# Approximate values from a learned model for possibly hypothetical materials (not simulated directly)

We ran ML-DFT-r2SCAN on LuZr2 (space group No. 227) and found that its G-modulus is 34.8 GPa.
When amorphous As50Ge21Si22Se7 is calculated with ML-r²SCAN+D3 (remark: a learned potential made the glass), the ΔEf is -0.09 eV atom⁻¹.
We ran ML-DFT-r2SCAN on CaPd(CO3)2 (space group No. 148) and found that its G-modulus is 36.3 GPa.
When Sc2S3 (space group No. 11) is calculated with ML-DFT-r2SCAN, the lattice contribution to the thermal conductivity at 300 K (directional average, single isotope per element, r2SCAN + BTE) is 4.9 W/m·K.
When a film of Ga0.5Si0.5O1.5N0.17 on GaN is calculated with ML-r²SCAN with hybrid band edges (remark: a learned potential made the glass; this method failed a lab check), the conduction band offset ΔEc (positive if lower in GaN) is 1.95 eV.
When neutral Vac_O in MgSn2O2(PO4)2 (space group No. 43) (μ_O at the O-rich limit) is calculated with ML-DFT-r2SCAN, the energy of formation is 3.71 eV.
When FeCu5Ni2Ge2O10 (space group No. 9) is calculated with ML-r²SCAN+U and HSE06, the static dielectric constant is 9.8.
We ran ML-DFT-r2SCAN on crystalline Zr3WN4/HfO2 (remark: a learned potential made the glass; this method failed a lab check) and found that its eWF is 3.95 eV.
We ran ML-r²SCAN+rVV10 on CH5BN2S(011) surface (space group No. 62) and found that its ionization energy is 5.59 eV.
We ran ML-r²SCAN with HSE06 band edges on In vacancy in In4Ag4SeS7 (space group Cm) (remark: further charges may be stable) and found that its ε(+1/0) − Ev is 0.27 eV.
We ran ML-r²SCAN+D3 on glassy As5S82Si13 (remark: a learned potential made the glass) and found that its ΔEf is -0.21 eV atom⁻¹.
We ran ML-DFT-r2SCAN on NdAlTeO6 (space group No. 163) and found that its lattice contribution to the thermal conductivity at 300 K (directional average, single isotope per element, r2SCAN + BTE) is 9.1 W/m·K.